formula; symmetry; case; functional; remark; valence band maximum below the vacuum level [eV]
monoclinic ordered SnSe0.5S0.5(0 0 1) surface; #11; -; ML-r2SCAN+rVV10; -; 4.7
orthorhombic ZrCuRbS3(1 1 1) surface; #63; -; ML-r2SCAN+rVV10; -; 4.3
BaLuF5; C2/c; (010) surface; ML-r²SCAN; -; 8.4
orthorhombic AgNa3TeSe(1 0 1) surface; #62; -; ML-r2SCAN+rVV10; -; 3.7
hexagonal barium calcium niobate(11-20) surface; #186; -; ML-r²SCAN; -; 5.4
trigonal SnCo4GaCa12N15(0001) surface; #143; -; ML-r2SCAN+rVV10; -; 3.1
monoclinic Al3LiO6(0 0 1) surface; #12; -; ML-r²SCAN; -; 5.9
rhombohedral Pb3Si2Se6(01-12) surface; #167; -; ML-r²SCAN; -; 5.4
tetragonal GaHg2AgTe4(0 0 1) surface; #121; -; ML-r²SCAN; -; 5.2
GaInSb2; P-4m2; (112) surface; ML-r²SCAN; -; 4.7
rhombohedral barium cerate(31-42) surface; #148; -; ML-r2SCAN+U; -; 4.5
rhombohedral DyCsO2(10-14) surface; #166; -; ML-r²SCAN; 4f levels left out; 3.4